Neural-network predictions for known or invented materials

At the ML-r2SCAN shifted to the HSE06 gap level, LiPdNbO6 (space group P42nm) shows a refractive index n in the crystallographic c direction at λ = 589 nm of 2.72.

According to ML-r2SCAN shifted to the HSE06 gap with spin–orbit coupling, Ba₃Bi₂ (space group P-3m1, #164) has a refractive index n in the crystallographic c direction at λ = 589 nm of 3.32.

At the ML-r2SCAN shifted to the HSE06 gap level, SrF₄ (space group R-3m, #166) shows a refractive index n in the crystallographic c direction at λ = 589 nm of 2.89.

According to ML-r2SCAN+U+rVV10 shifted to the HSE06 gap, FeNF₂ (space group C2/m, #12) has a refractive index n in the crystallographic c direction at λ = 589 nm of 1.47.